# Surrogate-model predictions for real and hypothetical materials (not first-principles results)

Q: What does ML-r²SCAN give for non-crystalline Hf26.7Ga7.7Sc2.2O53.9N9.5 (remark: a learned potential made the glass)?
A: The static dielectric constant is 19.3.

Q: What does ML-r²SCAN give for largely disordered LuNb on amorphous Al2O3 with 2 O/nm² between them (remark: a learned potential made the glass; this method failed a lab check)?
A: The effective work function is 3.36 eV.

Task: estimate the ML-HSE06 result for Sr5Sc2Sb6 [Pbam, No. 55].
Answer: predicted band gap 0.75 eV

Q: What does an ML model of the study of a defect (r2SCAN, against HSE06's band edges) give for an aluminum dopant on a titanium site (Al_{Ti}) in titania [Pca21, No. 29] (remark: further charges may be stable)?
A: The defect's formation energy in mid-gap, under the growth that favours it is 0.54 eV.